Estimates, from a fitted model

# ML-estimated coefficient of thermal conductivity [W/mK]; ML-estimated nanoindentation hardness [GPa]; ML-estimated atomic volume [Å³/atom]; ML-estimated Debye temperature [K]
YbMg₁.₂Zn₀.₈Sb₂ (P3̄m1, trigonal) is 1.77, 3.04, 26.9, 216
Pd₀.₈₅Sr₀.₁₅S is 1.80, 3.50, 18.45, 274
nickel(IV) oxide (NiO₂) (Pnnm, orthorhombic) is 42.1, 12.4, 9.32, 558
Cs₄Mo₅O₁₇ (Pbcn, orthorhombic) is 1.52, 2.02, 19.12, 192
Hf₀.₀₃₃₆Zr₁.₀₈₆₄Ir₀.₉₈Sb₀.₉ is 7.2, 7.8, 20.4, 290
LiBrO3 is 1.43, 2.56, 13.27, 322
Ta2DyS2 is 11.9, 4.41, 19.09, 261
LuNaTe₂ (P3̄m1, trigonal) is 1.87, 1.37, 30.6, 187
Sr9Li13As12P5 is 1.86, 3.65, 21.2, 315
EuNiSb (P6₃/mmc, hexagonal) is 9.0, 3.20, 22.9, 226
BiFe₂V is 7.5, 4.04, 15.31, 259
Ba1.004Mg0.982In0.011Mo0.001Mn0.002C2O6 is 3.05, 4.05, 12.14, 391
BiGdSc is 5.4, 2.16, 27.2, 213
Ho1.93Ni0.07O3 is 6.2, 9.2, 14.57, 401
Al₅Ni₈Sn₃₆ is 25.6, 2.78, 22.2, 236
Sb₃.₃₂As₀.₆₈ (R3̄m, rhombohedral) is 10.1, 0.84, 28.7, 212